Estimates from a network trained on simulations for materials that may not exist (not simulated directly).

Hf3ON3 (Pm-3m, No. 221); ML-r2SCAN; interband part of Im ε(ω) at a photon energy of 0.5 eV: 4.9
Y3Al2In3Ni2 intermetallic (Pm, No. 6); ML-r2SCAN; interband part of Im ε(ω) at a photon energy of 0.5 eV: 34.3